ML estimates

| Compound | Space group | Functional | Density-of-states mass md* for holes [m_e] |
|---|---|---|---|
| La3Ag15Br16Cl8 | P21 | ML-r2SCAN | 2.94 |
| C30H28Ge2O4S4 | No. 2 | ML-r2SCAN+rVV10 | 6.7 |
| Cs2Hg3Sn2O8 | Aea2 | ML-r2SCAN+rVV10 | 4.9 |
| AlFN2O6 | No. 76 | ML-r2SCAN+rVV10 | 14.1 |
| GeLi2Se3 | No. 43 | ML-r2SCAN+rVV10 | 1.93 |
| P13Si2Sr9Y3 | No. 12 | ML-r2SCAN+rVV10 | 2.26 |
| CrCuP2Se6 | No. 5 | ML-r2SCAN+rVV10 | 1.76 |
| B6Ba2FK3O12 | No. 176 | ML-r2SCAN | 7.3 |